Machine-learning estimates, not calculations

Crystal; Method; Remark; Work of separation W_sep [J m-2]
cubic TaN(100) deposited on Rh(111); ML-estimated r2SCAN+rVV10; -; 4.38
Cmmm BiTi8O7(010) on Cmcm VB(010); ML-estimated r2SCAN+rVV10; -; 3.79
Pd3S(110) deposited on Li2S(110); ML-estimated r2SCAN+rVV10; this method failed a lab check: work of separation; 1.1
PtSn(10-10) deposited on CuS2(100); ML-estimated r2SCAN+rVV10; -; 0.81
B6P(10-11) deposited on SnSe(100) (Pnma); ML-estimated r2SCAN+rVV10; -; 1.26
YbHg(110) deposited on Sr2NI(10-14); ML-estimated r2SCAN+rVV10; this method failed a lab check: work of separation; 0.96
WC(10-10) deposited on Bi(01-12); ML-estimated r2SCAN+rVV10; -; 1.6
Pm-3m HoRh(111) on P63/mcm Y5Si3(0001); ML-estimated r2SCAN+rVV10; -; 3.35
AlAs(110) deposited on TlF(100); ML-estimated r2SCAN+rVV10; -; 0.26
ZnAl2Se4(100) deposited on PdS2(001); ML-estimated r2SCAN+rVV10; -; 0.21
Ca(111)/Ta-terminated TaN(10−12) (tungsten carbide structure); ML-estimated r2SCAN+rVV10; this method has passed no lab check, and failed one on pairs that react; 2.11
Mo2N(100) deposited on CuAu(110); ML-estimated r2SCAN+rVV10; -; 2.88